Properties predicted by machine learning (not first-principles results)

Compound & Symmetry & System & Method & Remark & Result \\
\hline
W$_2$La$_2$O$_9$ & P2$_1$/c & - & ML-r²SCAN+U, with HSE06's ε∞ & - & static dielectric constant κ 28 \\
Cu$_3$Y$_3$Sb$_4$ & I$\bar{4}$3d & point defect $\mathrm{Vac_{Y}}$ & ML-r²SCAN with HSE06 band edges & further charges may be stable & (0/−) acceptor level above the valence band 0.0 eV \\
Amm2 KNbO3(010) on Fm-3m MgO(100) & - & - & ML-r²SCAN+rVV10 & this method failed a lab check & interface separation energy 0.5 J m⁻² \\
LiGeNbO$_5$ & Pnma & point defect $\mathrm{As_{Nb}}$ & ML-DD-RSH-CAM & further charges may be stable & (0/−) acceptor level above the valence band 5.3 eV \\
SmMg6Ge4 & P-6m2, No. 187 & - & ML-r²SCAN & - & bulk modulus B$_0$ 62 GPa \\
Au$_7$AgBa$_2$ & P$\bar{4}$m2 & - & ML-r²SCAN & - & formation energy -0.5 eV per atom \\
YSr$_2$SbS$_6$ & P2$_1$/c & - & ML-r²SCAN & - & effective mass of a hole (m*$_h$) 2.0 m_0 \\
amorphous Ga$_2$O$_3$-SiO$_2$-Ta$_2$O$_5$ (molar ratio 43.3:42.5:14.2) & - & - & ML-r²SCAN with HSE06's shift & a learned potential made the glass; this method failed a lab check & estimated Tauc gap 4.8 eV \\